Estimates for ideal, clean interfaces

ML-estimated r2SCAN+rVV10 gives a MgO(100)/Rb2S3(010) stack a separation work of 0.4 J/m^2.
ML-estimated r2SCAN+rVV10 gives a TaP(001)/BaNiO3(11-20) stack (remark: this method failed a lab check: work of separation) a separation work of 5.34 J/m^2.
ML-estimated r2SCAN+rVV10 gives a Cu(100)/AlTi4N3(0001) stack a separation work of 4.56 J/m^2.
ML-estimated r2SCAN+rVV10 predicts that Sn(100) on SrSnO3(001) (orthorhombic perovskite structure) (remark: this method failed a lab check: a work of adhesion's change between two substrates) has an ideal work of separation (W_sep) of 1.17 J/m^2.
ML-estimated r2SCAN+rVV10 predicts that an Ag(111)/ZrSiSe(001) stack has a separation work of 0.81 J/m^2.
ML-estimated r2SCAN+rVV10 gives P-3m1 Sb2Te(0001) on P63/mmc TaS2(0001) a separation work of 0.43 J/m^2.
ML-estimated r2SCAN+rVV10 predicts that a TiGe2(111)/FeRh(100) stack has a separation work of 3.04 J/m^2.
ML-estimated r2SCAN+rVV10 predicts that I-42m Cu2CdGeTe4(001) on R-3m RbLaO2(0001) has a separation work of 0.31 J/m^2.
ML-estimated r2SCAN+rVV10 gives Au(111) on a Nb-ended 211 MAX-type Nb2AlC(0001) substrate (remark: this method has passed no lab check, and failed one on pairs that react) an ideal work of separation (W_sep) of 4.16 J/m^2.
ML-estimated r2SCAN+rVV10 predicts that a Cu2CdSnS4(001)/GaP(100) stack has a separation work of 1.17 J/m^2.
ML-estimated r2SCAN+rVV10 gives a Cr5B3(001)/ScPd3(100) stack a separation work of 4.58 J/m^2.
ML-estimated r2SCAN+rVV10 gives P6/mmm ThNi2(10-11) on Pm-3m TbHg(110) a separation work of 2.49 J/m^2.
ML-estimated r2SCAN+rVV10 predicts that Sb(0001) on Al-ended AlB2(0001) (aluminium diboride structure) (remark: this method has passed no lab check, and failed one on pairs that react) has an ideal work of separation (W_sep) of 0.58 J/m^2.
ML-estimated r2SCAN+rVV10 predicts that an Os(10-11)/OsP2(001) stack (remark: this method failed a lab check: work of separation) has a separation work of 4.46 J/m^2.
ML-estimated r2SCAN+rVV10 predicts that a CaTi2O4(001)/NiAs(10-10) stack has a separation work of 1.81 J/m^2.
ML-estimated r2SCAN+rVV10 gives Cu3Au(111) on a tugarinovite-type MoO2(100) substrate (remark: this method has passed no lab check, and failed one on pairs that react) an ideal work of separation (W_sep) of 1.65 J/m^2.
ML-estimated r2SCAN+rVV10 gives P21/m HfTe3(001) on Fd-3m SrPd2(100) a separation work of 1.53 J/m^2.
ML-estimated r2SCAN+rVV10 gives a Cr2O3(0001)/InGaSb2(100) [zincblende (110)] stack a separation work of 1.14 J/m^2.
ML-estimated r2SCAN+rVV10 predicts that I41/amd Mo2N(001) on R-3m Bi4Se3(0001) has a separation work of 1.51 J/m^2.
ML-estimated r2SCAN+rVV10 gives a Gd2BiO2(001)/RbTmS2(10-11) stack (remark: this method failed a lab check: work of separation) a separation work of 1.44 J/m^2.
ML-estimated r2SCAN+rVV10 predicts that a TaNi2(112)/Sb2Te(0001) stack has a separation work of 2.55 J/m^2.
ML-estimated r2SCAN+rVV10 predicts that a TbMg(111)/ThCu2P2(0001) stack (remark: this method failed a lab check: work of separation) has a separation work of 2.2 J/m^2.
ML-estimated r2SCAN+rVV10 gives a PaAs2(001)/ZrPtGe(001) stack a separation work of 2.13 J/m^2.
ML-estimated r2SCAN+rVV10 gives Fm-3m Ir(100) on Pmmn Cu3Sn(021) a separation work of 3.86 J/m^2.
ML-estimated r2SCAN+rVV10 gives a Mo2B(211)/YGe3(001) stack a separation work of 3.11 J/m^2.
ML-estimated r2SCAN+rVV10 gives R-3m NaHoS2(10-14) on P4/nmm PbClF(001) a separation work of 0.66 J/m^2.
ML-estimated r2SCAN+rVV10 predicts that P63/mmc PtSn(10-10) on R-3m Ti5Al2C3(0001) has a separation work of 3.36 J/m^2.
ML-estimated r2SCAN+rVV10 predicts that Pm-3m NdCd(110) on I41/a BaWO4(112) (remark: this method failed a lab check: work of separation) has a separation work of 0.91 J/m^2.
ML-estimated r2SCAN+rVV10 gives a Pd3B(001)/Pd4S(100) stack a separation work of 3.19 J/m^2.
ML-estimated r2SCAN+rVV10 gives a Mo3B2(201)/BaF2(110) stack (remark: this method failed a lab check: work of separation) a separation work of 0.82 J/m^2.
ML-estimated r2SCAN+rVV10 gives a Cu(100)/Sr4As2O(001) stack (remark: this method failed a lab check: work of separation) a separation work of 1.24 J/m^2.
ML-estimated r2SCAN+rVV10 predicts that Im-3m Na(110) on I222 Ag2BaSnS4(010) (remark: this method failed a lab check: work of separation) has a separation work of 1.09 J/m^2.